Surrogate-model predictions

When the Ge_In-Si_O complex in bixbyite In2O3 [Ia-3] is calculated with ML-estimated HSE06 (remark: shallow levels aren't counted), the transition level above valence band (+5/+3) is 1.38 eV. When vacancy-assisted Sc on Zn sites (with V_Zn) in charge state -1 in ZnS [F-43m] (zinc-blende) is calculated with estimated HSE06, the activation energy for migration is 1.57 eV. We ran ML-HSE06 on the As_In-Sn_In pair in InGaZnO4 [P2/m] (an ordered alloy) (remark: shallow levels aren't counted) and found that its ε(+3/+1) referenced to the valence band edge is 2.19 eV. When a boron dopant on a gallium site adjacent to a vanadium interstitial in zinc-blende GaAs [F-43m, no. 216] is calculated with ML-estimated hybrid DFT (HSE06), the complex binding energy for (B_Ga-vanadium_i)^{+} formed from B_Ga^{0} + vanadium_i^{+} (positive if bound) is 0.19 eV. We ran ML-estimated HSE06 on Ni on the Sr sublattice directly beside Zr at a site normally held by Ti in tetragonal SrTiO3 and found that its binding energy (positive if they attract) (between neutral defects) is 0.02 eV. When the 1NN complex of the Si vacancy with a single K interstitial in α-quartz SiO2 is calculated with ML-estimated HSE06, the E_B (neutral) is 6.55 eV. We ran ML-predicted HSE06 on the nearest-neighbour configuration of the Pt_Ge substitutional defect and a single Sb atom replacing Si in zinc-blende SiGe [F-43m] (an ordered alloy) and found that its binding energy associated with Pt_Ge(-2) + Sb_Si(+1) → Pt_Ge–Sb_Si(-1) is 0.97 eV. We ran ML-HSE06 on Al on Zr's site next to interstitial Fe in Hf0.5Zr0.5O2 in hafnia's polar orthorhombic form, with Hf and Zr in alternate (001) planes and found that its binding energy (positive if they attract) (Al_Zr(-1) + Fe_i(-2) → Al_Zr–Fe_i(-3)) is 0.18 eV. We ran ML-predicted HSE06 on the nearest-neighbour configuration of one Sn atom in place of a host Zn atom and the C-on-O substitution in wurtzite ZnO and found that its complex binding energy for total charge +1 is 1.98 eV. When Mn substituting for Si next to the N vacancy in sinoite (Si2N2O) is calculated with estimated HSE06, the pair binding energy for a Fermi level at mid-gap is 2.76 eV. We ran surrogate HSE06 on the nearest-neighbour configuration of Si at a site normally held by Al and Fe on the Al sublattice in sapphire (Al2O3) and found that its binding energy (positive if they attract) (Fe_Al(-1) + Si_Al(-1) → Fe_Al–Si_Al(-2)) is 0.58 eV. When Re on Ga's site next to interstitial O in monoclinic Ga2O3 is calculated with ML-predicted HSE06 (remark: shallow levels aren't counted), the ε(+2/+1) above the valence band maximum is 2.13 eV. We ran estimated HSE06 on Ge on B's site next to Mg on B's site in cubic BN (remark: shallow levels aren't counted) and found that its +1/0 level, VBM-referenced is 0.28 eV. We ran surrogate r2SCAN on interstitially diffusing Mg with charge +2 in zinc-blende ZnTe and found that its hopping barrier for long-range diffusion is 0.72 eV. When substitutional Ta on the C sublattice diffusing with a C vacancy carrying total charge +2 in 3C-SiC is calculated with ML-estimated HSE06, the migration enthalpy is 6.16 eV. When a complex of one C atom in an interstitial position and one Hf atom in place of a host Al atom at nearest-neighbour separation in rhombohedral LaAlO3 [R-3c] is calculated with ML-estimated HSE06, the binding energy of the -1 complex is 1 eV. We ran surrogate HSE06 on the Pd_Si-Cu_i pair in diamond cubic Si and found that its pair binding energy for a Fermi level at the conduction band's bottom is 1.05 eV. When an extra H atom between lattice sites directly beside a single In atom replacing Hf in polar orthorhombic HfO2 is calculated with estimated HSE06, the pair binding energy at total charge +1 is 0.19 eV. When Si in interstitial configuration carrying total charge +4 in LiTaO3 [R3c] (rhombohedral) is calculated with estimated r2SCAN, the migration barrier is 2.39 eV. We ran ML-estimated HSE06 on an extra, interstitial nitrogen atom beside magnesium in place of one molybdenum atom in bulk 2H-MoS2 (remark: shallow levels aren't counted) and found that its location of ε(0/-1) above the valence band edge is 0.31 eV. When B at a Si site paired with an extra, interstitial N atom in β-Si3N4 is calculated with ML-HSE06, the binding energy of the complex formed via B_Si(-1) + N_i(-1) → B_Si–N_i(-2) is 0.03 eV. When a nearest-neighbor pair of oxygen substituting for phosphorus and a silver atom occupying an indium site in zinc-blende InP is calculated with surrogate HSE06 (remark: shallow levels aren't counted), the E(0/-1) − E_VBM is 0.26 eV. When substitutional Se on the N sublattice diffusing with a N vacancy in WC-type TaN is calculated with surrogate r2SCAN, the migration barrier is 5.18 eV. We ran estimated HSE06 on interstitial Cu atoms with charge +2 in Sc2O3 [Ia-3] (bixbyite) and found that its migration energy is 1.16 eV. We ran estimated HSE06 on a complex of Sr in place of one Ga atom and a Na interstitial in α-GaN and found that its binding energy (positive if they attract) (Sr_Ga(-1) + Na_i(+1) → Sr_Ga–Na_i(0)) is 0.65 eV. We ran ML-predicted HSE06 on the Nb-on-Cu substitution paired with Cl occupying one O site at nearest-neighbour distance in cuprite (Cu2O) (remark: shallow levels aren't counted) and found that its E(+3/+1) − E_VBM is 0.12 eV. When the Cl_i-Na_i pair in germanium is calculated with ML-HSE06, the binding energy (Fermi level at the valence band's top) is 0.05 eV. When substitutional Ba on the Al site next to substitutional Si on the Al site in wurtzite AlN is calculated with surrogate HSE06 (remark: shallow levels aren't counted), the position of the +2/+1 level above the VBM is 0.58 eV. We ran ML-predicted HSE06 on a Si atom occupying a C site paired with a F_i interstitial in diamond and found that its binding energy (positive if they attract) (Si_C(0) + F_i(-1) + h⁺ → Si_C–F_i(0)) is 0.55 eV. When a complex of substitutional As on the B site and the V_As defect at nearest-neighbour separation in cubic BAs is calculated with ML-HSE06, the complex binding energy for total charge +1 is 3.11 eV. When interstitial Mn [+2] in rutile TiO2 is calculated with ML-predicted r2SCAN, the migration barrier is 0.85 eV. We ran estimated HSE06 on the Ta_La-Cr_i complex in hexagonal La2O3 [P-3m1] (remark: shallow levels aren't counted) and found that its E(+3/+2) − E_VBM is 3.27 eV.